A fitted model's guesses for materials that may not exist.

compound  symmetry  case  theory  remark  result
Fm-3m CaO(100) on Pmc21 AlGaN2(110) [wurtzite (10-10)]  -  -  ML-r2SCAN+rVV10 with HSE06 band edges  -  valence offset (film less substrate) -0.74 eV
GaAs/Al$_{0.6875}$Ga$_{0.3125}$As$_{0.625}$Sb$_{0.375}$ heterojunction, pseudomorphic on GaAs(110)  -  -  ML-HSE06 + SOC  this method failed a lab check  hole barrier from the first layer into the second -0.28 eV
ZnMoTeO6  P21212  neutral Te vacancy, Te-rich  ML-r2SCAN+rVV10  -  defect formation energy 6.42 eV
In$_{2}$GeSe  I$\bar{4}$2d  substitutional Sn impurity at the In site, under the most favorable growth conditions for the defect  ML-r2SCAN with HSE06 band edges  further charges may be stable  formation energy with Fermi level in mid gap 0.21 eV
Tl$_{2}$MoO$_{6}$  P2$_{1}$/c  -  ML-r²SCAN  -  energy of formation -1.32 eV/atom
Os$_{3}$Ru electrode on amorphous ZrO$_{2}$  -  -  ML-r²SCAN  a learned potential made the glass  unrelaxed work of separation 2.27 J/m²
a-Sc–Ge–Ta–O–N (18.1 at.% Sc, 10.5 at.% Ge, 7.6 at.% Ta, 57.5 at.% O and 6.4 at.% N)  -  -  ML-r²SCAN  a learned potential made the glass  formation energy -2.79 eV/atom
BiEr$_{3}$Te$_{2}$  Immm  -  ML-r²SCAN  -  phonon-limited resistivity at 300 K 31.4 μΩ cm
a-Al–Ge–La–O (23.3 at.% Al, 8.8 at.% Ge, 6.1 at.% La and 61.8 at.% O)  -  -  ML-r2SCAN+rVV10  a learned potential made the glass  density 4.13 g/cm³
Gd4Sn3O12  P-1  Gd and Sn on each other's sites, charge: 0  ML-r²SCAN  -  energy to exchange two nearby atoms 1.30 eV
Bi$_{2}$SeO$_{2}$ (2L)  -  -  ML-r2SCAN+rVV10  this method failed a lab check  work of separation 0.381 J/m²
Er$_{15}$Sc$_{2}$Ga$_{4}$Si$_{30}$Ru$_{16}$  Pmm2  -  ML-r²SCAN  -  plasma frequency 2.35 eV